Estimates from a network trained on simulations for materials that may not exist (not first-principles results)

Task: estimate the ML-r2SCAN+rVV10 shifted to the HSE06 gap result for C14Na12CoF2O6 [P21/c, monoclinic].
Answer: birefringence at long wavelengths 0.15

Task: estimate the ML-r2SCAN+U shifted to the HSE06 gap result for NaV3(SeO4)2(OH)6 [R-3m].
Answer: birefringence at long wavelengths 0.13

Task: estimate the ML-r2SCAN+rVV10 shifted to the HSE06 gap result for CrSeBr [P-4m2, tetragonal].
Answer: birefringence at long wavelengths 0.3

Q: What does ML-r2SCAN+rVV10 shifted to the HSE06 gap give for Li10H14BrN5O5 [P21]?
A: The birefringence at long wavelengths is 0.013.

Q: What does ML-r2SCAN+U shifted to the HSE06 gap give for FeIn(PO4)2 [P21/m, monoclinic]?
A: The birefringence at long wavelengths is 0.06.

Q: What does ML-r2SCAN+rVV10 shifted to the HSE06 gap give for KLaSe2 [R-3m, rhombohedral]?
A: The birefringence at long wavelengths is 0.12.

Task: estimate the ML-r2SCAN shifted to the HSE06 gap result for Ba2FeSiH6O8 [P-1].
Answer: birefringence at long wavelengths 0.021

Task: estimate the ML-r2SCAN+rVV10 shifted to the HSE06 gap result for BaPb2O2S [P21/m, monoclinic].
Answer: birefringence at long wavelengths 0.12

Task: estimate the ML-r2SCAN shifted to the HSE06 gap + SOC result for SrBeCe2N4 [Cmcm].
Answer: birefringence at long wavelengths 0.15

Q: What does ML-r2SCAN+rVV10 shifted to the HSE06 gap give for Pb6MoO6(BO3)2 [Cmcm]?
A: The birefringence at long wavelengths is 0.05.

Task: estimate the ML-r2SCAN+rVV10 shifted to the HSE06 gap result for C12H14AgF6O6P [C2/c, monoclinic].
Answer: birefringence at long wavelengths 0.14

Q: What does ML-r2SCAN shifted to the HSE06 gap give for Lu3AsO7 [C2221]?
A: The birefringence at long wavelengths is 0.017.